Approximate values from a learned model for real and hypothetical materials (not first-principles results).

Crystal & Symmetry & System & Method & Remark & Result \\
\hline
EuFe$_2$YbZn$_2$ & C2 & - & ML-DFT (r2SCAN) & - & predicted energy band gap 0.00 eV \\
Ba$_2$Ge$_3$O$_8$ & P2$_1$/c & - & ML-DFT (r2SCAN) & - & bulk elastic modulus 56 GPa \\
Mg(0001)/monolayer PtTe$_2$ & - & - & ML-r²SCAN+rVV10 with HSE06 band edges & this method failed a lab check & n-type barrier height 0.85 eV \\
TeTi$_2$ & I4/mcm & - & ML-r²SCAN+rVV10 & - & E$_{form}$ -0.46 eV atom⁻¹ \\
SiO$_2$/HfO$_2$ (amorphous, dipole layer: W oxide, cation dose: 10.9×10¹⁴/cm²) & - & - & ML-DFT (r2SCAN) & a learned potential made the glass; this method failed a lab check; the HfO2 is largely crystalline & ΔVt -0.222 V \\
PtS$_6$Ti$_3$ & P-31c & neutral V$_{S}$, S-rich regime & ML-DFT (r2SCAN) & - & defect formation enthalpy ΔH$_f$ 1.97 eV \\
Si covered by Mg$_2$Y$_2$O$_5$ & - & - & ML-r²SCAN with hybrid band edges & a learned potential made the glass; this method failed a lab check & electron barrier height 1.63 eV \\
F$_6$Mg$_2$Zn & Pnnm & - & ML-DFT (r2SCAN) & - & elastic shear modulus 41.5 GPa \\
Al$_4$CoSi$_2$Y & P4/mmm & - & ML-DFT (r2SCAN) & - & bulk elastic modulus 110 GPa \\
AgAsCuHfKSe$_4$ & P-1 & - & ML-r²SCAN+rVV10 & - & hole eff. mass 1.00 mₑ \\
Lu2Co2O7 & Fd-3m & - & ML-r²SCAN+U & - & E$_{form}$ -2.34 eV atom⁻¹ \\
C12H14Cl4N4O2Pt & P-1 & - & ML-r²SCAN+rVV10 & - & E$_{form}$ -0.28 eV atom⁻¹ \\
Ag$_4$CN$_3$Rb & P6$_3$/mmc & - & ML-hybrid DFT (HSE06) & - & predicted energy band gap 1.03 eV \\
orthorhombic calcium fluoride (102) surface & - & - & ML-r²SCAN+rVV10 & - & specific surface energy 0.82 J/m2 \\
As$_{10}$Ca$_3$Cr$_3$NiSn$_3$ (10-10) surface & P3 & from the bulk band edges & ML-r²SCAN+rVV10 & - & E$_{vac}$ − E$_{VBM}$ 4.54 eV \\
AlSb (aluminum antimonide) & P6$_3$mc & Mg$_{Al}$ & ML-DD-RSH-CAM & further charges may be stable & ε(-/0) − E$_v$ 0.03 eV \\
BiMgTe & P2$_1$/m & - & ML-r²SCAN+rVV10 & - & elastic shear modulus 11.0 GPa \\
Ba$_2$CuS$_5$Sn (221) surface & Cmc2$_1$ & - & ML-DFT (r2SCAN) & - & energy of hydrogen adsorption with the regularized-restored SCAN (r²SCAN) functional -0.72 eV \\
BaC$_2$N$_4$Zn & P2/m & - & ML-DFT (r2SCAN) & - & r2SCAN high-frequency relative permittivity 3.55 \\
La$_2$NiPd (010) surface & Amm2 & - & ML-DFT (r2SCAN) & - & specific surface energy 0.81 J/m2 \\
Cs3RbPu3Tl2Se9 & P63 & - & ML-r²SCAN+rVV10 & - & effective mass of electrons 14.4 mₑ \\
film of P-62m Pd$_2$Si(0001) on P-3m1 SnS$_2$(0001) & - & - & ML-r²SCAN+rVV10 with HSE06 band edges & this method failed a lab check & n-type barrier height 0.39 eV \\
bilayer GaTe3 & - & - & ML-r²SCAN+rVV10 & this method failed a lab check & work of adhesion (W$_{ad}$) 0.316 J/m2 \\
film of Cd(0001) on rhombohedral trifluoride-structured AlF$_3$(01−12) & - & - & ML-r²SCAN+rVV10 with HSE06 band edges & - & n-type barrier height 1.32 eV \\